# Neural-network predictions for known or invented materials

Si (111) covered by MoNi₃, with Ba segregation / ML-DFT-r2SCAN / interfacial energy: -0.29 J/m^2
InP (110) covered by Ru₂P / ML-DFT-r2SCAN / interfacial energy: 0.75 J/m^2
AlCoF₅ (space group #71) / ML-r2SCAN+U / conduction-band effective mass: 32 m_0
As₂BeInRb(110) slab (space group #131) / ML-r2SCAN+rVV10 / surface energy: 0.49 J/m^2
AlAsGeO₆ (space group #31) / ML-DFT-r2SCAN / hole effective mass m_h*: 1.92 m_0
SrTiO₃/Sr₀.₅Pb₀.₅Hf₀.₅Ge₀.₅O₃ interface, pseudomorphic on KTaO₃(001) / an ML model of a dielectric-dependent hybrid with spin–orbit coupling (remark: this method failed a lab check) / valence band offset E_v(SrTiO₃) − E_v(Sr₀.₅Pb₀.₅Hf₀.₅Ge₀.₅O₃): -0.46 eV
B₂Ga₂O₉SSn (space group #8) / ML-r2SCAN+rVV10 / K_0: 87 GPa
As₂Ga₂Sr (space group #10), point defect O_As / ML-DFT-HSE06 (remark: further charges may be stable) / (0/-) acceptor level above the valence band: 0.34 eV
InPd₃Ti₂ (space group #164) / ML-DFT-r2SCAN / K_0: 153 GPa
MnGeS3 (space group P21/m) / ML-r2SCAN+rVV10 (remark: without LO-TO splitting) / maximum zone-center phonon frequency (no LO-TO splitting): 363 cm^-1
Al₂O₃ with a crystalline W₃Ru overlayer, interfacial oxygen 2 nm⁻² / ML-DFT-r2SCAN (remark: a learned potential made the glass; this method failed a lab check) / effective work function (EWF): 4.53 eV
C₁₂H₁₄P₄ (space group #2) / ML-r2SCAN+rVV10 / hole effective mass m_h*: 3.7 m_0